ML estimates.

At the ML-r2SCANh level, SrPbTi2S6 (Amm2) shows a clamped-ion dielectric permittivity ε(∞) of 9.

According to ML-r²SCAN, the (221) surface of orthorhombic Cu5Ga3 (Cmmm, #65) has a H adsorption energy (r2SCAN) of -0.2 eV.